ML estimates for known or invented materials (not simulated directly):

Hg3VO4 (Pm-3m); ML-r²SCAN+U; K/G: 5.4
LaCa₄Te₅ (I4/mmm, No. 139); ML-r²SCAN+rVV10; Im ε_inter at ħω = 0.75 eV: 1.9
NiSc₆Ge₂ (P6̄2m, No. 189); ML-r2SCAN; saturation magnetisation μ_0M_s: 0.25 T
IrRhHf₄ (I422, No. 97); ML-r2SCAN; K/G: 5.2
amorphous Si₀.₇₅Ba₀.₂₅O₁.₄₀₇N₀.₂₂₉; ML-r²SCAN with HSE06's shift (remark: a learned potential made the glass; this method failed a lab check); refractive index at 633 nm: 1.64
GeSb₃ (R3̄m, No. 166); ML-r²SCAN+rVV10; Young's modulus of elasticity: 47 GPa
V₄Ca₂O₉ (C2/c, No. 15); ML-HSE06; predicted minimum direct band gap: 1.9 eV
Ca3Sc2O6 (I4/mmm); ML-HSE06; predicted minimum direct band gap: 4.4 eV